# Neural-network predictions for real and hypothetical materials

WCo7Ni in I-4m2 was studied in ML-r²SCAN, where its predicted band gap Eg equals 0.0 eV.

Within ML-r2SCAN+rVV10, the B-ended HfB2(0001) (aluminium diboride type)/Mo(110) interface (remark: this method failed a lab check) is found to have a separation work of 6.1 J m⁻².

The (201) surface of CaTa2O6 in Pnma was studied in ML-r2SCAN+rVV10, where its ionization potential equals 6.2 eV.

NiZnSnF6 in P312 was studied in ML-r²SCAN (remark: without LO-TO splitting), where its highest optical phonon frequency at Γ equals 438 1/cm.

Within ML-r2SCAN with HSE06 band edges, a vacant lanthanum site (VLa) in La6Sc4Se3S2O10 in P-1 (growth conditions giving the lowest defect formation energy) (remark: further charges may be stable) is found to have an E_form (EF at midgap) of 1.2 eV.

Within ML-HSE06 + spin-orbit coupling, the junction between Hg0.1875Zn0.8125S0.8125Te0.1875 and In0.9375Al0.0625P, pseudomorphic on GaAs(001) (remark: this method failed a lab check) is found to have a conduction band step from Hg0.1875Zn0.8125S0.8125Te0.1875 to In0.9375Al0.0625P of 0.1 eV.

Within ML-r²SCAN, VIn14Ge2RhO16 in R-3 is found to have an effective mass of holes of 10 m0.

Within ML-r2SCAN+rVV10, Al2O3–BaO–SiO2–La2O3 glass (47 mol% Al2O3, 33.3 mol% BaO, 15.2 mol% SiO2, 4.5 mol% La2O3) (remark: a learned potential made the glass) is found to have a mass density of 3.8 g/cm³.

HfYPd2 in Pmc2_1 was studied in ML-r²SCAN, where its predicted band gap Eg equals 0.0 eV.

Y4TiS2 in Cmcm was studied in ML-r²SCAN, where its bulk modulus B0 equals 73 GPa.

Within an ML model of a learned potential, As19Sb5S76 glass (at.%) is found to have a mass density of 2.7 g/cm³.

Oxygen diffusing interstitially in TiO (titanium(II) oxide) in P-6m2 (path: the easiest) was studied in ML-r2SCAN on a learned potential's paths, where its activation energy for migration equals 2.3 eV.